CRu₃Ti (space group Pm3̄m) by ML-r2SCAN, quasi-harmonic to first order → mean linear thermal expansion coefficient at 300 K from r2SCAN 7 ppm/K
BiO₄V (space group I4₁/amd), (100) surface plane, from the bulk band edges by ML-DFT-HSE06 → IP 8.3 eV
Pm-3m ScPd3(100) on Pm-3m PdCu3(110) by ML-r2SCAN+rVV10 (remark: this method failed a lab check) → W_sep 3.6 J/m2
CsGaO₂ (space group Pbcn), (110) surface plane by ML-DFT-r2SCAN → IP 3.5 eV